Machine-learning estimates, not calculations

Task: estimate the ML-predicted HSE06 result for C on O's site next to interstitial Fe in α-quartz GeO2 (remark: shallow levels aren't counted).
Answer: (+1/0) level measured from the valence band maximum 3.52 eV